ML estimates for real and hypothetical materials

When amorphous GaGeAs (atomic ratio Ga:Ge:As = 21:41:38) is calculated with ML-r²SCAN+rVV10 (remark: a learned potential made the glass), the formation energy is -0.03 eV/atom.